Task: estimate the ML-r²SCAN with HSE06 band edges result for the La₃Sn₇/AlGaN₂(0001̄) interface (remark: this method failed a lab check).
Answer: n-type barrier height 2.39 eV

Task: estimate the ML-r²SCAN with HSE06 band edges result for W5Si3 on F-terminated diamond(111) (remark: this method failed a lab check).
Answer: n-type barrier height 1.00 eV

Q: What does ML-r²SCAN with HSE06 band edges give for the ScPd₃/Si(111) interface, with segregated Se (remark: this method failed a lab check)?
A: The n-type barrier height is 0.47 eV.

Q: What does ML-r²SCAN with HSE06 band edges give for the Ta₂Co/GaP(001) interface (remark: this method failed a lab check)?
A: The n-type barrier height is 1.17 eV.

Task: estimate the ML-r²SCAN with HSE06 band edges result for ScCo on diamond(110) (remark: this method failed a lab check).
Answer: n-type barrier height 4.22 eV

Task: estimate the ML-r²SCAN with HSE06 band edges result for the MoNi₃/AlGaN₂(101̄0) interface (remark: this method failed a lab check).
Answer: n-type barrier height 1.97 eV

Task: estimate the ML-r²SCAN with HSE06 band edges result for the TaSn₂/O-terminated diamond(110) interface (remark: this method failed a lab check).
Answer: n-type barrier height 3.60 eV

Q: What does ML-r²SCAN with HSE06 band edges give for the YCu₅/InGaAs₂(001) interface (remark: this method failed a lab check)?
A: The n-type barrier height is -0.30 eV.

Q: What does ML-r²SCAN with HSE06 band edges give for the Ca₂In/AlN(0001) interface (remark: this method failed a lab check)?
A: The n-type barrier height is 2.40 eV.

Q: What does ML-r²SCAN with HSE06 band edges give for the La₃In/AlP(001) interface (remark: this method failed a lab check)?
A: The n-type barrier height is 0.21 eV.

Task: estimate the ML-r²SCAN with HSE06 band edges result for V4As3 on AlN(10-10) (remark: this method failed a lab check).
Answer: n-type barrier height 2.56 eV

Task: estimate the ML-r²SCAN with HSE06 band edges result for Sc3RuC4 on GaAs(001) (remark: this method failed a lab check).
Answer: n-type barrier height 0.34 eV

Q: What does ML-r²SCAN with HSE06 band edges give for the SrSi/α-Ga₂O₃(0001) interface (remark: this method failed a lab check)?
A: The n-type barrier height is -0.06 eV.

Task: estimate the ML-r²SCAN with HSE06 band edges result for the Ta₃Sb/O-terminated diamond(001) interface (remark: this method failed a lab check).
Answer: n-type barrier height 2.88 eV

Q: What does ML-r²SCAN with HSE06 band edges give for the TiGa₃/InGaAs₂(001) interface (remark: this method failed a lab check)?
A: The n-type barrier height is -0.10 eV.

Q: What does ML-r²SCAN with HSE06 band edges give for Pt3In on β-Ga2O3(-201) (remark: this method failed a lab check)?
A: The n-type barrier height is 1.02 eV.